Machine-learning estimates, not calculations

surrogate HSE06 gives C on Zr's site next to Fe on Zr's site in HfZrO4 (Pc) (an ordered alloy) a binding energy, neutral complex from neutral partners of 0.56 eV.

ML-HSE06 predicts that interstitial Li beside Be on the Al site in alpha-Al2O3 (R-3c) (remark: shallow levels aren't counted) has a transition level above valence band (+2/+1) of 0.45 eV.

ML-predicted HSE06 gives vanadium hopping between interstitial positions in α-quartz GeO2 (P3121, no. 152) (+1 charge state) a migration barrier of 0.97 eV.

ML-HSE06 predicts that Cl at a site normally held by N next to Be at an interstitial site in wurtzite GaN has an energy gain upon Cl_N(0) + Be_i(+2) → Cl_N–Be_i(+2) of 0.31 eV.

estimated HSE06 gives rhenium in place of one silicon atom paired with substitutional strontium on the silicon sublattice in alpha-quartz SiO2 (remark: shallow levels aren't counted) a depth of the 0/-1 level below the CBM of 4.39 eV.

estimated HSE06 gives a complex of substitutional Al on the C sublattice and an extra, interstitial O atom in 4H-SiC a neutral-state association energy of 1.35 eV.

surrogate HSE06 gives Cd in interstitial configuration in charge state +2 in ZnTe (zinc-blende) a migration barrier of 0.43 eV.

surrogate HSE06 gives Br on P's site next to Si on Ga's site in zinc-blende GaP a neutral-state association energy of 0.36 eV.

ML-predicted r2SCAN gives vacancy-mediated Te_Si (V_Si partner) in CoSi2 (Fm-3m) (fluorite-type) a rate-limiting migration barrier of 2.23 eV.

ML-predicted HSE06 gives bromine in place of one oxygen atom next to interstitial lithium in hexagonal La2O3 (remark: shallow levels aren't counted) a transition level above valence band (+2/0) of 4.52 eV.

ML-predicted HSE06 gives P on the C sublattice as a nearest neighbour of one Br atom in place of a host C atom in C (Fd-3m) (remark: shallow levels aren't counted) a transition level above valence band (0/-1) of 4.49 eV.

estimated HSE06 predicts that an extra, interstitial chromium atom paired with an extra, interstitial lithium atom in diamond-cubic Ge (Fd-3m) has a binding energy when E_F lies at the valence band's top of -0.09 eV.

ML-predicted HSE06 gives the nearest-neighbour configuration of the As_In substitutional defect and interstitial Li in zinc-blende InP (remark: shallow levels aren't counted) a +3/+2 thermodynamic level (from VBM) of 0.22 eV.

ML-predicted HSE06 predicts that a N interstitial beside a B_Mg substitution in MgO (Fm-3m) (remark: shallow levels aren't counted) has a +3/+2 thermodynamic level below the CBM of 5.57 eV.

ML-predicted HSE06 gives a complex of Be on the Hf site and a Se_O substitution in m-HfO2 a binding energy (positive if they attract) (Be_Hf(0) + Se_O(+2) → Be_Hf–Se_O(+2)) of 5.09 eV.

surrogate HSE06 predicts that Al on Sr's site next to La on Sr's site in antiferrodistortive SrTiO3 has a binding energy (positive if they attract) (between neutral defects) of -0.17 eV.